# A fitted model's guesses for materials that may not exist (not calculations)

## Pd2AgTe (Fm-3m)
ML-DFT-r2SCAN results
estimated band gap: 0.0 eV

## FeLi4RaSe2O8 (I-43d)
ML-r2SCAN and HSE06 results
static permittivity: 9

## amorphous Si55S29Se16
ML-r2SCAN+rVV10 results
remark: a learned potential made the glass
formation energy: -0.3 eV/atom

## PdSn/SiGe(100)
ML-DFT-r2SCAN results
interface energy: 0.8 J/m²

## V2ThCaO8 (I-4m2)
ML-DFT-r2SCAN results
mean electron mass: 1.3 electron masses

## Mo2F3 (P63/mmc), (10-14) surface
ML-RPBE results
adsorption energy of OH by RPBE: -0.2 eV

## (301)-oriented Ni5Ba2Ge4 surface (C2/m)
ML-DFT-r2SCAN results
work function: 3.3 eV

## In0.375Ga0.625Sb/Al0.0625Ga0.9375Sb (substrate: GaSb(001))
ML-HSE06 + spin-orbit coupling results
remark: this method failed a lab check
hole barrier from the first layer into the second: 0.2 eV

## bismuth in copper at 450 K
ML-DFT-r2SCAN results
free energy of segregation to grain boundaries: -1.0 eV

## In5Tb3S12 (P2_1/m)
ML-G0W0 with spin-orbit coupling results
remark: 4f levels left out
estimated band gap: 2.6 eV

## ZrTe3 on Ge(111)
ML-r2SCAN with HSE06 band edges results
remark: this method failed a lab check
electron barrier: 0.5 eV

## amorphous Ta45Si36Sr19 oxide
ML-r2SCAN with HSE06's shift results
remark: a learned potential made the glass; this method failed a lab check
estimated Tauc gap: 5.1 eV